{"compound": "Tm2NiSi3", "space_group": "P63mc", "method": "ML-r2SCAN", "unscreened free-carrier plasma energy ħω_p [eV]": 3.5}
{"compound": "Sr3Zn3In3Ni2Pd17", "space_group": "R3m", "method": "ML-r2SCAN", "unscreened free-carrier plasma energy ħω_p [eV]": 2.7}
{"compound": "Ta15Zn3Ni12Sn2Sb8", "space_group": "P-3m1", "method": "ML-r2SCAN", "unscreened free-carrier plasma energy ħω_p [eV]": 1.8}
{"compound": "YTi4Ir5", "space_group": "P4/mmm", "method": "ML-r2SCAN", "unscreened free-carrier plasma energy ħω_p [eV]": 3.7}
{"compound": "BaScAg2In2", "space_group": "P-3m1", "method": "ML-r2SCAN", "unscreened free-carrier plasma energy ħω_p [eV]": 3.4}
{"compound": "Sc6Ni2Au", "space_group": "I4/mmm", "method": "ML-r2SCAN", "unscreened free-carrier plasma energy ħω_p [eV]": 2.2}
{"compound": "MgTe5", "space_group": "Cmmm", "method": "ML-r2SCAN+rVV10", "unscreened free-carrier plasma energy ħω_p [eV]": 4.6}
{"compound": "YWZn4", "space_group": "F-43m", "method": "ML-r2SCAN", "unscreened free-carrier plasma energy ħω_p [eV]": 2.9}
{"compound": "SrRhZn", "space_group": "Imma", "method": "ML-r2SCAN", "unscreened free-carrier plasma energy ħω_p [eV]": 3.7}
{"compound": "MgFeB4Rh2", "space_group": "P4/mmm", "method": "ML-r2SCAN", "unscreened free-carrier plasma energy ħω_p [eV]": 2.7}
{"compound": "Hf2Zr3Si10Ge5", "space_group": "I4_1/amd", "method": "ML-r2SCAN", "unscreened free-carrier plasma energy ħω_p [eV]": 3.7}
{"compound": "Ni5Cu2Al2", "space_group": "C2/m", "method": "ML-r2SCAN", "unscreened free-carrier plasma energy ħω_p [eV]": 4.6}
{"compound": "Fe4Co2C6Se3", "space_group": "P6322", "method": "ML-r2SCAN", "unscreened free-carrier plasma energy ħω_p [eV]": 1.3}
{"compound": "Ba6PS2", "space_group": "R-3", "method": "ML-r2SCAN+rVV10", "unscreened free-carrier plasma energy ħω_p [eV]": 1.3}
{"compound": "K3Po2S", "space_group": "P-62m", "method": "ML-r2SCAN+rVV10", "unscreened free-carrier plasma energy ħω_p [eV]": 3.9}
{"compound": "Ti2CN4", "space_group": "I4/mmm", "method": "ML-r2SCAN", "unscreened free-carrier plasma energy ħω_p [eV]": 2.5}